Estimated by a model fitted to DFT

With ML-r²SCAN+rVV10, we obtain for Ta₂N(0001) on BaO₂(001) (remark: this method failed a lab check: work of separation) a work of separation of 6.13 J m-2.